Estimates, from a fitted model

Table. ML-estimated direct band gap [eV].
CsScO2 is 5.09
NiLaCl4 is 3.27
AgBa3GaS5 is 3.04
Fe1.9Co0.1O3 is 2.04
Si0.84In0.16S is 2.67
Cs2AgBiBr3.38I2.62 is 2.30
TlZn4CrSi2O10 is 4.05
BaCu3Ti4O12 is 2.15
Ge0.9977Y0.0023O2 is 5.05
LuCuW2Se8 is 1.04
KGd2CuSe4 is 1.71
Ru(SiP)3 is 1.84
La0.5Bi1.5S3 (C2/m, monoclinic) is 1.40
ordered AlS0.5Se0.5 (P-6m2, hexagonal) is 3.19
Cs0.04Al2Ag1.96Bi2S3Cl8 is 2.89
SrHoAgSe3 is 2.40
Cs2AgBiF2.86I3.14 is 2.76
In2MgS3.94O0.06 is 3.01
NaInSe0.4S1.6 is 3.05
NbKN2 is 2.61
Al0.4Ga0.6As is 2.00
Eu3Hg3Se2Cl11 is 2.78
CsCa0.9Mg0.1AsS4 is 3.10
ZrZn4N4 is 2.15